- Bi3Sr5 (space group C2/m), (1 3 1) slab: ML-DFT-r2SCAN workfunction 2.86 eV